| Compound | Theory | Interfacial energy [J/m2] |
|---|---|---|
| ScIr/Ga2AsP (110) Schottky junction | ML-r2SCAN | 0.5 |
| YB12 on GaAs(001) | ML-r2SCAN | 1.6 |
| Zr3Ir on Si(111) | ML-r2SCAN | -0.5 |
| Tl/InAlP2 (001) Schottky junction | ML-r2SCAN | 0.7 |
| ZrSi/AlN (000-1) Schottky junction | ML-r2SCAN | 2.3 |
| TaC on ZnSe(110) | ML-r2SCAN | 1.0 |
| YZn12/InGaP2 (110) Schottky junction | ML-r2SCAN | 0.6 |
| ScRh on Ga2AsP(110) | ML-r2SCAN | 0.4 |